* Y4GeAs2Te [#10]: ML-r²SCAN+rVV10 interband contribution to ε2 at 2 eV 8.9
* CuAu3Mg5 [#193]: ML-r2SCAN interband contribution to ε2 at 2 eV 11.2
* Ni7Ti4RbP5 [#187]: ML-r2SCAN interband contribution to ε2 at 2 eV 19.4
* TaZnAl [Imma]: ML-r2SCAN interband contribution to ε2 at 2 eV 23.6
* YZr4Rh5 [P4/mmm]: ML-r2SCAN interband contribution to ε2 at 2 eV 10.4
* In2Sc6B [#225]: ML-r2SCAN interband contribution to ε2 at 2 eV 15.5
* Sc6ZrY10Te2Se8 [#166]: ML-r2SCAN interband contribution to ε2 at 2 eV 10.4
* Zn2HfSc [#65]: ML-r2SCAN interband contribution to ε2 at 2 eV 21.5
* Rh2CaP [#63]: ML-r2SCAN interband contribution to ε2 at 2 eV 17.2
* Au3AgIn2 [#123]: ML-r2SCAN interband contribution to ε2 at 2 eV 14.4
* Sn4Au3MgSr2 [#115]: ML-r²SCAN+rVV10 interband contribution to ε2 at 2 eV 14.5
* Y4Ga12As [P2/m]: ML-r2SCAN interband contribution to ε2 at 2 eV 30.4
* Rh3Ni3CaBa2 [#65]: ML-r2SCAN interband contribution to ε2 at 2 eV 17.4
* CsAuCd2 [R3m]: ML-r2SCAN interband contribution to ε2 at 2 eV 7.2
* Pd6Ge2Te [#189]: ML-r2SCAN interband contribution to ε2 at 2 eV 18.8
* ZrGaSi4Ir3Au [#10]: ML-r2SCAN interband contribution to ε2 at 2 eV 14.8
* Rh4NiDy [#63]: ML-r2SCAN interband contribution to ε2 at 2 eV 26.5
* Hf6TiSr [#25]: ML-r2SCAN interband contribution to ε2 at 2 eV 22.1
* Sr6Mg3Zr4In12Ge13Pt2 [#156]: ML-r2SCAN interband contribution to ε2 at 2 eV 22.9
* Ag5Sr [#216]: ML-r2SCAN interband contribution to ε2 at 2 eV 9.1
* AuNi2Y [#51]: ML-r2SCAN interband contribution to ε2 at 2 eV 20.1
* Ni4YLa3 [#123]: ML-r2SCAN interband contribution to ε2 at 2 eV 20.8
* ZnRh2La3 [#167]: ML-r2SCAN interband contribution to ε2 at 2 eV 16.4
* Sn3AuPd5 [#193]: ML-r2SCAN interband contribution to ε2 at 2 eV 13.9
* InAl3Mg8Y10 [#143]: ML-r2SCAN interband contribution to ε2 at 2 eV 20.0
* Ga10PdLa3 [#47]: ML-r2SCAN interband contribution to ε2 at 2 eV 23.1
* Sn4PdIrCa2 [#38]: ML-r2SCAN interband contribution to ε2 at 2 eV 15.4
* Ga4Ir2La3 [#12]: ML-r2SCAN interband contribution to ε2 at 2 eV 16.5
* Pb4Pt2Ga2Y5Na [#65]: ML-r²SCAN+rVV10 interband contribution to ε2 at 2 eV 19.4
* Al4SrBa [#44]: ML-r2SCAN interband contribution to ε2 at 2 eV 31.4
* Hf5Nb3Te5P5 [F222]: ML-r²SCAN+rVV10 interband contribution to ε2 at 2 eV 14.7
* Al2Pd8Ge [#12]: ML-r2SCAN interband contribution to ε2 at 2 eV 16.3